| Crystal | Symmetry | System | Functional | Remark | Result |
|---|---|---|---|---|---|
| MgS₁₋ₓSeₓ (x = 0.75)/In₀.₈₁₂₅Al₀.₁₂₅Ga₀.₀₆₂₅P interface grown on InP(110) | - | - | ML-HSE06 with spin–orbit coupling | this method failed a lab check | valence band offset (MgS₀.₂₅Se₀.₇₅ relative to In₀.₈₁₂₅Al₀.₁₂₅Ga₀.₀₆₂₅P) -1.5 eV |
| BaTiSiO₅ | C2/c | - | ML-r²SCAN | - | effective mass of holes 2.9 m_0 |
| PtAu₂Sn₃ (112̄0) | R3̄c | - | ML-r²SCAN | - | workfunction 4.5 eV |
| CsTl₂Ho(PO₄)₂ | P3̄m1 | Cs_Tl, growth conditions most conducive to defect formation | ML-r²SCAN with HSE06 band edges | further charges may be stable | ΔHf (EF = E_VBM + Eg/2) 0.3 eV |
| Li₂Ir(OH)₆·2H₂O | P2₁/c | - | ML-r²SCAN+rVV10 | - | electron effective mass 20 m_0 |
| Sr₄RhTaO₈ | Cmmm | N_O | ML-r²SCAN with HSE06 band edges | further charges may be stable | (0/-) level relative to the valence band maximum 1.1 eV |
| SrCaSiCO6 | P-1 | (001) surface | ML-r²SCAN | - | IP 5.8 eV |
| Y₅GeSe₄ | I4/m | - | ML-r²SCAN | - | formation energy from the elements -1.9 eV atom⁻¹ |
| PtCo4Ga5 | P4/m | (211) surface | ML-r²SCAN | - | workfunction 4.7 eV |
| LiInP2O7 | P21 | (101) surface | ML-r²SCAN | - | IP 7.5 eV |
| Mn₃PdN (110) | Pm3̄m | - | ML-r²SCAN | - | workfunction 3.7 eV |
| Ba₄NTe₂Br | R3̄m | neutral Va_Br, Br-rich conditions | ML-r²SCAN+rVV10 | - | energy of formation 4.3 eV |